Properties predicted by machine learning for real and hypothetical materials (not simulated directly)

When Sr16Pr3Co32Si28 [F-43m, #216] is calculated with ML-r²SCAN, quasi-harmonic to first order, the average linear CTE at room temperature (r2SCAN) is 11.1 ppm/°C.